Surrogate-model predictions

According to ML-estimated r2SCAN+rVV10, cubic Ti2C(100) on a face-centered cubic Au(110) substrate has an interface separation energy of 3.08 J/m².

According to ML-estimated r2SCAN+rVV10, rhombohedral RbLuO2(0001) on a TiO2(110) [P42/mnm] substrate has an interface separation energy of 0.6 J/m².

At the ML-estimated r2SCAN+rVV10 level, hexagonal MoP(10-10) on an orthorhombic Nb3B4(001) substrate shows an interface separation energy of 5.05 J/m².

At the ML-estimated r2SCAN+rVV10 level, trigonal PtSe2(0001) on a cubic BeS(100) substrate (remark: this method failed a lab check: work of separation) shows an interface separation energy of 0.37 J/m².

According to ML-estimated r2SCAN+rVV10, WC-type ZrTe(10-11) on a cubic Fe3O4(110) substrate has an interface separation energy of 2.2 J/m².

At the ML-estimated r2SCAN+rVV10 level, cubic TiN(100) on a face-centered cubic Pb(111) substrate shows an interface separation energy of 0.83 J/m².

According to ML-estimated r2SCAN+rVV10, rhombohedral B(01-12) on a rhombohedral InBO3(10-14) substrate has an interface separation energy of 2.78 J/m².

At the ML-estimated r2SCAN+rVV10 level, cubic Laves phase YRh2(111) on a 413 MAX phase AlTi4N3(0001) substrate shows an interface separation energy of 3.8 J/m².

According to ML-estimated r2SCAN+rVV10, face-centered cubic Pd(100) on a tetragonal Ta4N5(001) substrate has an interface separation energy of 3 J/m².

At the ML-estimated r2SCAN+rVV10 level, TiN(001) in contact with CuAl2-structured W2B(101) (remark: this method has passed no lab check, and failed one on pairs that react) shows a work of interfacial separation per unit area of 2.73 J/m².

At the ML-estimated r2SCAN+rVV10 level, body-centered cubic Ta(100) on a hexagonal LaGa2(0001) substrate shows an interface separation energy of 3.31 J/m².

At the ML-estimated r2SCAN+rVV10 level, orthorhombic PrScO3(100) on an orthorhombic Sr2Sn(001) substrate shows an interface separation energy of 1.07 J/m².

At the ML-estimated r2SCAN+rVV10 level, hexagonal TaB2(0001) on a monoclinic HfTe3(001) substrate shows an interface separation energy of 1.92 J/m².

At the ML-estimated r2SCAN+rVV10 level, P63/m Nb3Se4(11-20) on Pnma PtSi(100) shows an interface separation energy of 1.45 J/m².

According to ML-estimated r2SCAN+rVV10, Pd(111) in contact with ζ-Fe2N-structured V2C(111) (remark: this method has passed no lab check, and failed one on pairs that react) has a work of interfacial separation per unit area of 4.1 J/m².

At the ML-estimated r2SCAN+rVV10 level, TaN(10-11) [P-62m] on a cubic ScPt(110) substrate shows an interface separation energy of 2.97 J/m².